At the ML-HSE06 level, Al4Co2O9 in P1, triclinic shows an electronic contribution to the dielectric constant of 4.2.

According to ML-HSE06, K3(B12H12)Cl in R-3m, rhombohedral has an electronic contribution to the dielectric constant of 2.7.

At the ML-HSE06 level, NiU3O10 in P-1 shows an electronic contribution to the dielectric constant of 4.5.

At the ML-HSE06 level, CaScAgS2Se in Cm, monoclinic shows an electronic contribution to the dielectric constant of 6.7.

At the ML-HSE06 level, Na5Cd3InCl14 in P21/c, monoclinic shows an electronic contribution to the dielectric constant of 2.9.

According to ML-HSE06, V7In2Ag21S31 in P-43m, cubic has an electronic contribution to the dielectric constant of 5.3.

According to ML-HSE06, Nd2GeO5 in P21/c, monoclinic has an electronic contribution to the dielectric constant of 3.6.

At the ML-HSE06 level, HgGeSiO5 in C2/c, monoclinic shows an electronic contribution to the dielectric constant of 3.7.

According to ML-HSE06, KTlCdF6 in P312 has an electronic contribution to the dielectric constant of 2.1.

At the ML-HSE06+D3 level, LiMgIn3P4 in P1, triclinic shows an electronic contribution to the dielectric constant of 8.

At the ML-r²SCANh level, CsNbO3 in R3m, rhombohedral shows an electronic contribution to the dielectric constant of 4.2.

At the ML-r²SCAN level, Pb2SiTiO6 in P4mm shows an electronic contribution to the dielectric constant of 5.5.

At the ML-r²SCAN level, ZrNpSnAuS5 in C2/c, monoclinic shows an electronic contribution to the dielectric constant of 10.

At the ML-r²SCAN level, Mg2NbN3 in C2/c, monoclinic shows an ε∞ (r2SCAN) of 6.5.

According to ML-r²SCAN, Zn5Sn3VN9 in P-1, triclinic has an electronic contribution to the dielectric constant of 7.4.

At the ML-HSE06 level, BaSn3O4 in P-62c shows an electronic contribution to the dielectric constant of 5.3.

At the ML-r²SCAN and HSE06 level, NaNbO3 in Pnma, orthorhombic shows an electronic contribution to the dielectric constant of 4.8.

At the ML-r²SCAN and HSE06 level, HfO(C2O4) in R-3m, rhombohedral shows an electronic contribution to the dielectric constant of 3.0.

According to ML-r²SCANh, InHf3N5 in P2/m, monoclinic has an electronic contribution to the dielectric constant of 7.6.

At the ML-HSE06 level, CeMg3Fe9Cu2ClO20 in P21/m, monoclinic shows an electronic contribution to the dielectric constant of 4.8.

According to ML-r²SCAN+rVV10 and PBEsol+U, Cs2MnAs2Se6 in P21/c, monoclinic has an electronic contribution to the dielectric constant of 6.3.

According to ML-r²SCAN+U and HSE06, SnP2O6 in C2/m, monoclinic has an electronic contribution to the dielectric constant of 3.0.

At the ML-HSE06 level, NaLi12AgSb2O12 in C2 shows an electronic contribution to the dielectric constant of 3.1.

At the ML-r²SCAN level, C18H18N4O10S2 in P-1, triclinic shows an ε∞ (r2SCAN) of 3.0.